Within ML-r2SCAN+U shifted to the HSE06 gap, Al₂Ga₄O₉ in P3̄c1 is found to have an estimated absorption onset relative to the band gap of 0.16 eV. Within ML-r2SCAN+rVV10 shifted to the HSE06 gap, TaHSe₂ in R3m is found to have an index of refraction along c at a wavelength of 589 nm of 3.2.